ML-r2SCAN predicts that silicon aluminum oxynitride glass (Si0.61Al0.39O1.673N0.088) (remark: a learned potential made the glass) has a formation energy of -2.85 eV/atom. ML-r2SCAN predicts that intermetallic ScPd4Ga3 in Im-3m has an estimated band gap of 0.00 eV. ML-r2SCAN gives the (103) surface plane of tantalum oxide TaO2 in I4_1/amd a work function of 3.70 eV. ML-r²SCAN+rVV10 gives the hafnium titanium carbide Hf2TiC3 in P-3 a shear modulus of 191 GPa. ML-r²SCAN+rVV10 with HSE06 band edges predicts that the SrSn2As2(0001)/NaNO3(11-20) interface (remark: this method failed a lab check) has an electron barrier of 0.75 eV. ML-r2SCAN predicts that Ti0.62Ta0.21Si0.17Ox glass (remark: a learned potential made the glass) has a static dielectric constant of 19.2. ML-r²SCAN+D3 predicts that Se0.62Ga0.21S0.1Si0.07 glass (remark: a learned potential made the glass) has an estimated gap without tail states of 1.54 eV. ML-r2SCAN gives Ca4GeP4 in P42/nmc a hole mass of 0.96 m_e. ML-HSE06 predicts that Zn2LaCuF8 in I4/mmm has an estimated band gap of 2.52 eV. ML-HSE06 gives an Ag-on-Se antisite (AgSe) in Ag2ZrSeS2 in C2/m (remark: further charges may be stable) a transition level above valence band (+1/0) of 1.18 eV. ML-HSE06 gives the calcium lutetium telluride CaLu2Te4 in P2/m (remark: without LO-TO splitting) a highest zone-center phonon frequency of 189 cm-1. ML-r2SCAN gives BAs(110) covered by AuCu3 an interface energy of 1.42 J/m². ML-r2SCAN predicts that Mo3Fe in Pm-3n has a plasma frequency of 3.48 eV. ML-r²SCAN on a learned potential's paths predicts that vacancy-mediated Mg self-diffusion in Mg5(BO3)3F in Cm (ion charge: 2, path: the easiest) has a migration barrier of 1.02 eV. ML-r2SCAN gives Ba2SmScO5 in Cmc21 a static dielectric constant of 19.4. ML-r2SCAN gives a neutral missing Zn atom (VZn) in intermetallic ZnNiPt2 in P4/mmm (Zn-rich) a formation energy of 2.06 eV. ML-r2SCAN predicts that intermetallic Ru2Rh2Pt5 in R3m has a shear modulus of 115 GPa. ML-r²SCAN with HSE06's shift gives amorphous Al68Y17Ca15 oxynitride with 17% N (remark: a learned potential made the glass; this method failed a lab check) an estimated Tauc gap of 4.67 eV. ML-r2SCAN gives the B2Se3(100) surface in I2_13 an ionization energy of 5.95 eV. ML-r²SCAN+rVV10 predicts that Tl(0001) on LaInO3(001) (orthorhombic perovskite structure) (remark: this method failed a lab check) has a work of separation of 0.71 J/m². ML-RPBE predicts that the intermetallic Zr6Co16Al7(111) surface in Fm-3m has an adsorption energy of N by RPBE of -2.00 eV. ML-r2SCAN gives Ti6ZnGe in P-6m2 a bulk modulus of 122 GPa. ML-r2SCAN predicts that non-crystalline Cu0.56Ta0.24B0.12Y0.08 (remark: a learned potential made the glass) has a formation energy of 0.03 eV/atom. an ML model of a learned potential gives Se0.39As0.38S0.14Si0.09 glass a density of 3.65 g/cm³. ML-r²SCAN+rVV10 with HSE06 band edges predicts that BaSb2O6(11-20) on RuSi(100), lattice match 2 has a valence offset (film less substrate) of -3.64 eV. ML-r2SCAN gives Ta0.47Hf0.37Zr0.16Ox glass (remark: a learned potential made the glass) a static dielectric constant of 19.3. ML-r2SCAN gives the lithium yttrium cobalt carbide LiY4Co3C4 in Fmmm an estimated band gap of 0.00 eV. ML-r²SCAN+rVV10 predicts that La0.58Hf0.27Zr0.15Ox glass (remark: a learned potential made the glass) has a density of 6.93 g/cm³. ML-r²SCAN+rVV10 gives the neodymium aluminum oxide NdAlO3 in R-3c a bulk modulus of 215 GPa. ML-r²SCAN with HSE06's shift gives S0.68Ge0.25As0.07 glass (remark: a learned potential made the glass; this method failed a lab check) an estimated Tauc gap of 2.41 eV. ML-HSE06 gives Cl vacancy in MgCl2 in Pbcn (remark: further charges may be stable) a transition level above valence band (0/-1) of 5.57 eV. ML-r²SCAN+rVV10 gives Sb(0001) with a cubic ZnS(110) overlayer (remark: this method failed a lab check) a work of separation of 0.30 J/m².